Surrogate-model predictions

Compound; Symmetry; System; Functional; Remark; Result
zinc-blende aluminum arsenide; F-43m, no. 216; P atom occupying an Al lattice site paired with a Ca atom occupying an Al lattice site; ML-HSE06; shallow levels aren't counted; transition level ε(+/0) measured from the VBM 1.47 eV
MgO; Fm-3m; As on Mg's site next to Zn on Mg's site; ML-HSE06; shallow levels aren't counted; transition level ε(2−/3−) measured from the VBM 6.53 eV
hexagonal La2O3; P-3m1; C on La's site next to Ga on La's site; ML-predicted HSE06; shallow levels aren't counted; transition level ε(3−/5−) measured from the VBM 4.37 eV
theta-alumina; -; Ga atom occupying an Al lattice site paired with a B atom occupying an Al lattice site; ML-predicted HSE06; shallow levels aren't counted; transition level ε(+/0) measured from the VBM 0.59 eV
wurtzite gallium nitride; -; Ta atom occupying a Ga lattice site paired with an O atom occupying a N lattice site; estimated HSE06; shallow levels aren't counted; transition level ε(3+/2+) measured from the VBM 1.74 eV
3C-silicon carbide; -; Sb atom occupying a Si lattice site paired with an Ag atom occupying a Si lattice site; ML-estimated HSE06; shallow levels aren't counted; transition level ε(+/0) measured from the VBM 0.44 eV
c-boron arsenide; -; As vacancy defect paired with a Na atom occupying a B lattice site; ML-estimated HSE06; shallow levels aren't counted; transition level ε(0/−) measured from the VBM 0.69 eV
α-quartz SiO2; P3221; Ge on Si's site next to K on Si's site; ML-HSE06; shallow levels aren't counted; transition level ε(+/0) measured from the VBM 1.56 eV
diamond-cubic Ge; Fd-3m; Zn on Ge's site next to interstitial O; surrogate HSE06; shallow levels aren't counted; transition level ε(0/−) measured from the VBM 0.08 eV
fluorite calcium fluoride; -; O at an interstitial site paired with C at an interstitial site; ML-predicted HSE06; shallow levels aren't counted; transition level ε(+/0) measured from the VBM 3.65 eV
beta-gallium oxide; C2/m, no. 12; Si atom occupying a Ga lattice site paired with a Mo atom occupying a Ga lattice site; surrogate HSE06; shallow levels aren't counted; transition level ε(2+/+) measured from the VBM 2.81 eV
fluorite ceria; -; Se atom occupying an O lattice site paired with a P atom occupying an O lattice site; estimated HSE06; shallow levels aren't counted; transition level ε(5+/3+) measured from the VBM 1.69 eV
rutile titanium dioxide; -; O vacancy defect paired with a Ca atom occupying a Ti lattice site; ML-predicted HSE06; shallow levels aren't counted; transition level ε(0/−) measured from the VBM 3.16 eV
zinc-blende GaP; F-43m; Nb on Ga's site next to Te on P's site; surrogate HSE06; shallow levels aren't counted; transition level ε(+/0) measured from the VBM 1.7 eV
HfO2; Pca21; W on Hf's site next to interstitial Co; surrogate HSE06; shallow levels aren't counted; transition level ε(2−/3−) measured from the VBM 5.01 eV
monoclinic zirconia; P21/c, no. 14; C at an interstitial site paired with an Al atom occupying a Zr lattice site; ML-predicted HSE06; shallow levels aren't counted; transition level ε(0/−) measured from the VBM 3.58 eV